{"compound": "V5AlN2", "space_group": "Immm", "method": "ML-hybrid DFT (HSE06)", "estimated band gap [eV]": 0.00}